Surrogate-model predictions for known or invented materials

ML-r2SCAN run on LaScHg4 [P42/nnm] finished: shear elastic modulus = 23.7 GPa
ML-r2SCAN+rVV10 run on amorphous B6Te50Se44 (remark: a learned potential made the glass) finished: Young modulus = 16.9 GPa
ML-r2SCAN+rVV10 with HSE06 band edges run on KIn(SH)4 [#82], Ni incorporated on the In sublattice (remark: further charges may be stable) finished: (+/0) level relative to the valence band maximum = 0.60 eV
ML-r2SCAN run on Y10Mg5P9Rh12 [#147] finished: shear elastic modulus = 57 GPa
ML-r2SCAN run on NaLi5Br6 [C2/m] finished: average electron effective mass = 0.35 m_0
ML-r2SCAN+rVV10 run on BaAgTe2S4 [I-42m], (112) surface finished: surface energy σ = 0.38 J m⁻²
ML-r2SCAN and HSE06 run on MgBeAl4Si2N8 [Pm] finished: ε(0) = 8.6
ML-HSE06 on a learned potential's paths run on AgIn3As2Te2 [#115], Ag_i diffusion, ion charge: 1, path: the easiest finished: migration barrier E_m = 0.25 eV
ML-r2SCAN+D4 run on MgZnTeSe (11-21) surface [#181] finished: valence band maximum below the vacuum level = 5.67 eV
ML-r2SCAN run on CsRbAu4F14 [#25] (remark: without LO-TO splitting) finished: maximum zone-center phonon frequency (no LO-TO splitting) = 635 cm^-1
ML-r2SCAN run on YPt2Zn4 [#136] finished: predicted energy band gap = 0.00 eV
ML-r2SCAN+rVV10 run on film of orthorhombic FeP2(010) on hexagonal ZnO(10-10) (remark: this method failed a lab check) finished: W_sep = 1.36 J m⁻²
ML-DD-RSH-CAM run on BaTi2O2N2 [#60], S incorporated on the N sublattice (remark: further charges may be stable) finished: (+/0) level relative to the valence band maximum = 2.96 eV
ML-r2SCAN run on Mg2NbRh4Sn [#123] finished: ħω_p = 3.28 eV
ML-r2SCAN+rVV10 run on amorphous 62.4ZrO2-31.7HfO2-5.8Ta2O5 (mol%) (remark: a learned potential made the glass) finished: Young modulus = 138 GPa
ML-r2SCAN+rVV10 with HSE06 band edges run on Bi(0001)/α-silicon nitride-structured Si3N4(10−10) interface finished: Schottky barrier Φ_n = 3.94 eV